* Mg4MnO4S (space group I222), at 300 K: ML-r2SCAN+rVV10 isotopically pure lattice thermal conductivity 14.3 W/(m K)
* LiCs<sub>2</sub>AsO<sub>4</sub> (space group Cmc2<sub>1</sub>, #36), at 300 K: ML-DFT (r2SCAN) isotopically pure lattice thermal conductivity 0.96 W/(m K)
* Cu<sub>3</sub>ScS<sub>3</sub> (space group P-31m, #162), at 300 K: ML-DFT (r2SCAN) isotopically pure lattice thermal conductivity 1.51 W/(m K)
* SmSeCl (space group R-3m), temperature: 300: ML-r2SCAN+rVV10 mean lattice thermal conductivity with one isotope of each element at 300 K by the Boltzmann equation in r2SCAN 3.5 W/(m K)
* Cd<sub>2</sub>Mg<sub>6</sub>SeS<sub>7</sub> (space group I4/mmm, #139), temperature: 300: ML-DFT (r2SCAN) mean lattice thermal conductivity with one isotope of each element at 300 K by the Boltzmann equation in r2SCAN 4.2 W/(m K)
* Ca5Th3V6As4O36 (space group P1), at 300 K: ML-DFT (r2SCAN) isotopically pure lattice thermal conductivity 1.64 W/(m K)
* Nb<sub>3</sub>Mg<sub>2</sub>YbCa<sub>3</sub>O<sub>14</sub> (space group P-1, #2): ML-DFT (r2SCAN) mean lattice thermal conductivity with one isotope of each element at 300 K by the Boltzmann equation in r2SCAN 2.51 W/(m K)
* HgSb<sub>2</sub> (space group Pna2<sub>1</sub>, #33), at 300 K: ML-r2SCAN+rVV10 isotopically pure lattice thermal conductivity 0.82 W/(m K)
* hexagonal RhMgSiO3N (space group P63/m, no. 176): ML-DFT (r2SCAN) mean lattice thermal conductivity with one isotope of each element at 300 K by the Boltzmann equation in r2SCAN 26.7 W/(m K)
* Cd4Se3Te (space group Pmn21), at 300 K: ML-r2SCAN+rVV10 isotopically pure lattice thermal conductivity 3.18 W/(m K)
* Y<sub>6</sub>TeO<sub>12</sub> (space group R-3, #148), temperature: 300: ML-DFT (r2SCAN) mean lattice thermal conductivity with one isotope of each element at 300 K by the Boltzmann equation in r2SCAN 6.7 W/(m K)
* In<sub>2</sub>Sr<sub>2</sub>Ba<sub>2</sub>Te<sub>2</sub>Se<sub>5</sub> (space group P4/mbm, #127), temperature: 300: ML-DFT (r2SCAN) mean lattice thermal conductivity with one isotope of each element at 300 K by the Boltzmann equation in r2SCAN 0.82 W/(m K)